Q: What does ML-r2SCAN+rVV10 give for Al2Hf2N5Rb (P-3m1)?
A: The hole effective mass is 1.02 m_0.

Q: What does ML-r2SCAN+U give for O6Ra2ScU (Cmcm)?
A: The hole effective mass is 26.9 m_0.

Task: estimate the ML-r2SCAN meta-GGA result for HfNb2O7 (I4mm).
Answer: hole effective mass 2.68 m_0

Q: What does ML-r2SCAN+rVV10 give for AsP3H18C13O2 (P-1)?
A: The hole effective mass is 7.4 m_0.

Q: What does ML-r2SCAN meta-GGA give for ZrRuBeSi (F-43m)?
A: The hole effective mass is 0.58 m_0.

Q: What does ML-r2SCAN meta-GGA give for O6Ra2TeZn (P-3m1)?
A: The hole effective mass is 2.85 m_0.

Task: estimate the ML-r2SCAN+rVV10 result for Ga2Na2P4S15Tl (C2).
Answer: hole effective mass 4.2 m_0

Q: What does ML-r2SCAN meta-GGA give for Cu6Se8TiW (F-43m)?
A: The hole effective mass is 0.92 m_0.